Machine-learning estimates, not calculations

* Ni2B (211) (I4/mcm) with a WN (10-10) (P-6m2) overlayer: ML-predicted r2SCAN+rVV10 ideal work of separation 2.15 J m-2
* RhTe (10-10) (P6_3/mmc) with a NbN (10-10) (P-6m2) overlayer: ML-predicted r2SCAN+rVV10 ideal work of separation 0.45 J m-2
* HfRu (110) (Pm-3m) with a Ta4AlC3 (0001) (P6_3/mmc) overlayer: ML-predicted r2SCAN+rVV10 ideal work of separation 4.61 J m-2
* Mg2SiO4 (100) (Pnma) with a RuB2 (001) (Pmmn) overlayer: ML-predicted r2SCAN+rVV10 (remark: this method failed a lab check: work of separation) ideal work of separation 2.09 J m-2
* Ir(001) on Ta-ended Ta2B(001) (CuAl2 structure): ML-predicted r2SCAN+rVV10 (remark: this method has passed no lab check, and failed one on pairs that react) ideal work of separation 6.57 J m-2
* GaN (0001)B (P6_3mc) with a CoSn2 (100) (I4/mcm) overlayer: ML-predicted r2SCAN+rVV10 (remark: this method failed a lab check: work of separation) ideal work of separation 2.68 J m-2
* MnAs (10-11) (P6_3/mmc) with a TiN (100) (Fm-3m) overlayer: ML-predicted r2SCAN+rVV10 ideal work of separation 1.32 J m-2
* TiRe (100) (Pm-3m) with a HgIn (01-12) (R-3m) overlayer: ML-predicted r2SCAN+rVV10 ideal work of separation 2.9 J m-2
* Zr3GeO8 (101) (I-42m) with a Si3N4 (10-10) (P6_3/m) overlayer: ML-predicted r2SCAN+rVV10 ideal work of separation 2.55 J m-2
* NbN (100) (Fm-3m) with a Ni2In3 (10-10) (P-3m1) overlayer: ML-predicted r2SCAN+rVV10 ideal work of separation 1.69 J m-2
* MoTe2 (001) (P2_1/m) with an YCu5 (10-10) (P6/mmm) overlayer: ML-predicted r2SCAN+rVV10 ideal work of separation 1.48 J m-2
* Sr-terminated SrVO3 (001) (cubic perovskite structure) covered by CoAl (110): ML-predicted r2SCAN+rVV10 (remark: this method has passed no lab check, and failed one on pairs that react) ideal work of separation 1.09 J m-2
* TaN-terminated TaN (10−11) (tungsten carbide structure) covered by CoAl (110): ML-predicted r2SCAN+rVV10 (remark: this method has passed no lab check, and failed one on pairs that react) ideal work of separation 3.42 J m-2
* YRh2 (100) (Fd-3m) with a Mo (111) (Im-3m) overlayer: ML-predicted r2SCAN+rVV10 ideal work of separation 4.11 J m-2
* R-3m RbHoO2(10-14) on Fm-3m KCl(110): ML-predicted r2SCAN+rVV10 ideal work of separation 0.41 J m-2
* MgF2 (100) (rutile structure) covered by Os (0001): ML-predicted r2SCAN+rVV10 (remark: this method failed a lab check: a work of adhesion's change between two substrates) ideal work of separation 0.51 J m-2
* C2/c LaNbO4(110) on Pnma SrGd2O4(001): ML-predicted r2SCAN+rVV10 ideal work of separation 1.1 J m-2
* LuPO4 (110) (I4_1/amd) with a SrSn (010) (Cmcm) overlayer: ML-predicted r2SCAN+rVV10 (remark: this method failed a lab check: work of separation) ideal work of separation 0.91 J m-2
* Nb2Se3 (10-1) (P2_1/m) with a W5Si3 (110) (I4/mcm) overlayer: ML-predicted r2SCAN+rVV10 ideal work of separation 1.54 J m-2
* SnO2 (100) (rutile structure) covered by Ni (001): ML-predicted r2SCAN+rVV10 (remark: this method failed a lab check: a work of adhesion's change between two substrates) ideal work of separation 2.16 J m-2
* MoO3 (100) (Pnma) with a MoN (10-11) (P6_3mc) overlayer: ML-predicted r2SCAN+rVV10 (remark: this method failed a lab check: work of separation) ideal work of separation 1.72 J m-2
* CaCO3 (10-14) (R-3c) with a SrCaSi (001) (Pnma) overlayer: ML-predicted r2SCAN+rVV10 ideal work of separation 0.86 J m-2
* NaTaO3 (001) (orthorhombic perovskite structure) covered by CuAu (101): ML-predicted r2SCAN+rVV10 (remark: this method failed a lab check: a work of adhesion's change between two substrates) ideal work of separation 0.7 J m-2
* Be (0001) (P6_3/mmc) with a Ni (100) (Fm-3m) overlayer: ML-predicted r2SCAN+rVV10 ideal work of separation 4.76 J m-2